a Dy2O3(110)/ZnGa2O4(110) heterostructure was studied in ML-r²SCAN+rVV10 with HSE06 band edges (remark: 4f levels left out), where its hole barrier from Dy2O3 into ZnGa2O4 equals 0.4 eV. β-AlGaO3/β-(AlxIn1−x)2O3 (x = 0.75), pseudomorphic on β-In0.25Ga1.75O3(001) was studied in an ML model of a dielectric-dependent hybrid + SOC (remark: this method failed a lab check), where its hole barrier from β-AlGaO3 into β-Al1.5In0.5O3 equals 0.2 eV.